Estimated by a model fitted to DFT

We ran estimated HSE06 on Sn in place of one Hf atom next to a K interstitial in monoclinic HfO2 and found that its Fermi-level-dependent binding energy at the conduction band's bottom is 0.49 eV.